Estimates, from a fitted model

The ML-estimated bandgap of Mo0.98Cu0.02S2 (room temperature) is 1.8 electron-volts. The ML-estimated bandgap of CrSI (room temperature) is 1.3 electron-volts. The ML-estimated bandgap of Rb1.92K0.08PtCl6 (room temperature) is 2.0 electron-volts. The ML-estimated bandgap of Cd<sub>4</sub>Fe<sub>11</sub>O<sub>20</sub>F (room temperature) is 2.1 electron-volts. The ML-estimated bandgap of Mg0.25Mn0.75SiN2 (room temperature) is 4.0 electron-volts. The ML-estimated bandgap of Rb<sub>9</sub>Eu<sub>3</sub>Tl<sub>2</sub>Cl<sub>21</sub> (room temperature) is 1.6 electron-volts. The ML-estimated bandgap of Ag<sub>6</sub>PClO<sub>5</sub> (room temperature) is 2.4 electron-volts. The ML-estimated bandgap of Zn<sub>6</sub>O<sub>5</sub>Cl<sub>2</sub> (room temperature) is 3.5 electron-volts.